Neural-network predictions (not simulated directly).

PtTe2/1L PbI2 by ML-r²SCAN+rVV10 with HSE06 band edges (remark: this method failed a lab check) -> electron barrier 0.1 eV
Ga (010)/1L ZrNCl by ML-r²SCAN+rVV10 with HSE06 band edges (remark: this method failed a lab check) -> electron barrier 0.2 eV
Zn (0001)/1L WSSe (S side down) by ML-r²SCAN+rVV10 with HSE06 band edges (remark: this method failed a lab check) -> electron barrier 0.4 eV
IrTe2/1L Sb2Te3 by ML-r²SCAN+rVV10 with HSE06 band edges (remark: this method failed a lab check) -> electron barrier 0.2 eV
NiSi2 (110)/1L InSe by ML-r²SCAN+rVV10 with HSE06 band edges (remark: this method failed a lab check) -> electron barrier 0.5 eV
NiAl (110)/1L HfS2 by ML-r²SCAN+rVV10 with HSE06 band edges (remark: this method failed a lab check) -> electron barrier 0.3 eV
Ti2CCl2/1L MoSSe (S side down) by ML-r²SCAN+rVV10 with HSE06 band edges (remark: this method failed a lab check) -> electron barrier 0.4 eV
CoSi2 (110)/1L MoTe2 by ML-r²SCAN+rVV10 with HSE06 band edges (remark: this method failed a lab check) -> electron barrier 0.6 eV
NbC (100)/1L phosphorene by ML-r²SCAN+rVV10 with HSE06 band edges (remark: this method failed a lab check) -> electron barrier 0.2 eV
monolayer α-In2Se3 (octahedral In down) on Cu(111) by ML-r²SCAN+rVV10 with HSE06 band edges (remark: this method failed a lab check) -> electron barrier -0.5 eV
Cu (100)/1L SnSe2 by ML-r²SCAN+rVV10 with HSE06 band edges (remark: this method failed a lab check) -> electron barrier 0.1 eV
TaN (110)/1L HfSe2 by ML-r²SCAN+rVV10 with HSE06 band edges (remark: this method failed a lab check) -> electron barrier 0.1 eV
As (0001)/1L BiOI by ML-r²SCAN+rVV10 with HSE06 band edges (remark: this method failed a lab check) -> electron barrier -0.2 eV
VTe2/1L arsenene by ML-r²SCAN+rVV10 with HSE06 band edges (remark: this method failed a lab check) -> electron barrier 1.2 eV
ZrSiTe/1L PbI2 by ML-r²SCAN+rVV10 with HSE06 band edges (remark: this method failed a lab check) -> electron barrier 0.7 eV
Sb (0001)/1L ZrSe2 by ML-r²SCAN+rVV10 with HSE06 band edges (remark: this method failed a lab check) -> electron barrier 0.2 eV
Os (10-10)/1L Bi2Te3 by ML-r²SCAN+rVV10 with HSE06 band edges (remark: this method failed a lab check) -> electron barrier -0.5 eV
NbSe2/1L MoSSe (S side down) by ML-r²SCAN+rVV10 with HSE06 band edges (remark: this method failed a lab check) -> electron barrier 1.2 eV
NiSi2 (110)/1L WSi2N4 by ML-r²SCAN+rVV10 with HSE06 band edges (remark: this method failed a lab check) -> electron barrier 1.6 eV
Td-WTe2/1L MoS2 by ML-r²SCAN+rVV10 with HSE06 band edges (remark: this method failed a lab check) -> electron barrier 0.5 eV
HfSiS/1L ZrS2 by ML-r²SCAN+rVV10 with HSE06 band edges (remark: this method failed a lab check) -> electron barrier 0.3 eV
monolayer PdSe2 on Ag(110) by ML-r²SCAN+rVV10 with HSE06 band edges (remark: this method failed a lab check) -> electron barrier 0.7 eV
RhTe2/1L SnS2 by ML-r²SCAN+rVV10 with HSE06 band edges (remark: this method failed a lab check) -> electron barrier 0.3 eV
RhTe2/1L α-In2Se3 (octahedral In down) by ML-r²SCAN+rVV10 with HSE06 band edges (remark: this method failed a lab check) -> electron barrier -0.1 eV
Ag (110)/1L PdS2 by ML-r²SCAN+rVV10 with HSE06 band edges (remark: this method failed a lab check) -> electron barrier 0.4 eV
Mg (0001)/1L SnO by ML-r²SCAN+rVV10 with HSE06 band edges (remark: this method failed a lab check) -> electron barrier 1.5 eV
AuAl2 (111)/1L SnS by ML-r²SCAN+rVV10 with HSE06 band edges (remark: this method failed a lab check) -> electron barrier 0.9 eV
monolayer WSi2N4 on Td-WTe2 by ML-r²SCAN+rVV10 with HSE06 band edges (remark: this method failed a lab check) -> electron barrier 1.6 eV
HfN (100)/1L WSe2 by ML-r²SCAN+rVV10 with HSE06 band edges (remark: this method failed a lab check) -> electron barrier 0.4 eV
monolayer ZrNCl on Td-WTe2 by ML-r²SCAN+rVV10 with HSE06 band edges (remark: this method failed a lab check) -> electron barrier 0.2 eV
monolayer SnO on Mo(110) by ML-r²SCAN+rVV10 with HSE06 band edges (remark: this method failed a lab check) -> electron barrier 1.8 eV
Zn (0001)/1L ZrSe3 by ML-r²SCAN+rVV10 with HSE06 band edges (remark: this method failed a lab check) -> electron barrier 0.4 eV